Machine-learning estimates, not calculations

Ti2InN (0001) [P63/mmc] on top of TiAl3 (112) [I4/mmm] | surrogate r2SCAN+rVV10 | interface separation energy 4 J/m^2
ZrMo2 (110) [Fd-3m] on top of Be2C (111) [Fm-3m] | surrogate r2SCAN+rVV10 (remark: this method failed a lab check: work of separation) | interface separation energy 2.42 J/m^2